Surrogate-model predictions

ZnSe (F-43m), Ni migration by the interstitial mechanism, zinc-blende, charge +2 by surrogate r2SCAN → migration barrier 0.53 eV
Si (Fd-3m), N in interstitial configuration carrying total charge 0, diamond-cubic by surrogate r2SCAN → migration barrier 1.09 eV
Si2N2O, interstitial As atom with charge 0, orthorhombic by ML-r2SCAN → migration barrier 0.77 eV
zinc-blende BAs, Br_int carrying total charge -1 by ML-r2SCAN → long-range migration barrier 1.53 eV
YF3 (Pnma), Sb migration by the interstitial mechanism, orthorhombic, charge +5 by ML-predicted r2SCAN → migration barrier 2.48 eV
diamond, -2 state of O_C with a neighbouring V_C by ML-HSE06 → migration barrier 5.78 eV
HfO2, interstitial Pd atoms in charge state +2, polar orthorhombic by surrogate r2SCAN → long-range migration barrier 2.23 eV
CoSi2 (Fm-3m), B substituting Co and migrating via a Co vacancy, fluorite-type by ML-estimated r2SCAN → energy barrier for diffusion (excluding formation) 2.6 eV
GeO2, Be interstitial carrying total charge +2, rutile by estimated HSE06 → migration barrier 0.63 eV
TaN (P-6m2), H_Ta-V_Ta pair, WC-type by ML-estimated r2SCAN → migration barrier 2.7 eV
tetragonal ZrO2, interstitial Ti with charge +1 by ML-HSE06 → migration barrier 1.91 eV
SrTiO3 (I4/mcm), migration of interstitial Ge, tetragonal, charge 0 by ML-estimated r2SCAN → migration barrier 0.98 eV
zircon, ZrSiO4, mobile interstitial Ge [+2] by ML-estimated HSE06 → migration enthalpy 0.83 eV
InP (F-43m), interstitially diffusing Ti with charge +1, zinc-blende by ML-predicted r2SCAN → migration energy 1.33 eV
CdTe (F-43m), tantalum hopping via vacancies, zinc-blende, on Cd's site, paired with a vacancy of Cd, charge -2 by ML-predicted r2SCAN → rate-limiting migration barrier 1.58 eV
AlN, O_i with charge +2, wurtzite by ML-estimated HSE06 → migration energy 2.35 eV
bulk 2H-WSe2, P(i) [-1] by ML-r2SCAN → migration barrier 1.21 eV
YOF (R-3m), N in interstitial configuration, q = +1, rhombohedral by surrogate HSE06 → rate-limiting migration barrier 1.69 eV
BeO (P63mc), Pt(i) with charge +2, wurtzite by ML-estimated r2SCAN → kinetic barrier to long-range diffusion 1.65 eV
Sc2O3, Mn_Sc with a neighbouring V_Sc in the -1 charge state, bixbyite by surrogate r2SCAN → kinetic barrier to long-range diffusion 2.79 eV
Ge, Se_Ge with a neighbouring V_Ge [-2], diamond-cubic by ML-predicted HSE06 → hopping barrier for long-range diffusion 1.38 eV
Ta (Im-3m), P hopping via vacancies, bcc, on Ta's site, paired with a vacancy of Ta by estimated r2SCAN → long-range migration barrier 1.07 eV
TiO2 (I41/amd), Y substituting Ti and migrating via a Ti vacancy in the -5 charge state, anatase by ML-r2SCAN → activation energy for migration 2.28 eV
SiGe (F-43m), migration of interstitial Mn, ordered zinc-blende, charge -1 by ML-estimated r2SCAN → migration barrier 0.7 eV
GaSb, B_Ga + V_Ga complex, q = 0, zinc-blende by ML-r2SCAN → long-range migration barrier 2.14 eV
GaP, -2 state of the N_P–V_P complex, zinc-blende by ML-predicted r2SCAN → migration barrier 2.85 eV
ZnTe (F-43m), W migration by the vacancy mechanism, zinc-blende, on Zn's site, paired with a vacancy of Zn, charge +2 by ML-predicted r2SCAN → migration energy 1.89 eV
β-Ga2O3, vacancy-mediated As_Ga (V_Ga partner) in charge state -1 by ML-r2SCAN → hopping barrier for long-range diffusion 3.24 eV
MoS2 (P63/mmc), I migration by the interstitial mechanism, bulk 2H, charge +3 by surrogate r2SCAN → migration energy 1.16 eV
In2O3, Mn_int with charge +4, bixbyite by estimated r2SCAN → migration energy 1.32 eV
ZnO (P63mc), Ge(Zn) diffusing via V(Zn) [0], wurtzite by estimated HSE06 → energy barrier for diffusion (excluding formation) 1.78 eV
zinc-blende AlAs, diffusing Sn interstitials in the +1 charge state by ML-estimated r2SCAN → migration barrier 1.22 eV